## VW in Fd-3m, #227, vanadium vacancy (Vac_V) diffusion, path: the easiest
ML-r2SCAN on a learned potential's paths results
migration energy barrier: 0.93 eV

## TiO (titanium monoxide) in Fm-3m, #225, (110) face
ML-RPBE results
RPBE adsorption energy of CO: -1.68 eV

## SnBi2PtPb2Cl2O8 in I4mm
ML-r2SCAN+rVV10 results
enthalpy of formation: -1.38 eV per atom

## Pt (platinum) in P63/mmc, #194, dilute Se impurity
ML-r2SCAN meta-GGA results
solution energy referenced to the solute's elemental chemical potential: 1.16 eV